Estimated by a model fitted to DFT

Formula; Method; Remark; Work of separation [J/m²]
tetragonal MnIr(110)/cubic KBr(110); ML-predicted r2SCAN+rVV10; this method failed a lab check: work of separation; 0.59